* Cr2Co4AlSi (R-3m), (0001) surface: ML-r2SCAN work function φ 4.54 eV
* RaSiO3 (P2_12_12_1), neutral oxygen vacancy, O-rich conditions: ML-r2SCAN formation enthalpy 5.70 eV
* Zn2SeS (R3m), neutral zinc vacancy, Zn-rich conditions: ML-r2SCAN+rVV10 formation enthalpy 3.79 eV
* 29.9Ta2O5–42.9SiO2–27.3SrO glass (mol%): ML-r2SCAN (remark: a learned potential made the glass) predicted E_g including tail states 3.91 eV